Estimates, from a fitted model

# ML-estimated linear thermal expansion coefficient [10⁻⁶ K⁻¹]
HfSnO₄ 3.6
LaCo₂HO₅ 12
Sr₃CrC₃ (space group Cmcm, no. 63) 14
RbSm₂H₇ 19
Y₂.₉₃Ca₀.₀₇GaO₆ 10
Ba3LiSbO6 16
Hf0.95V0.05C0.982 7.4
elemental fluorine 44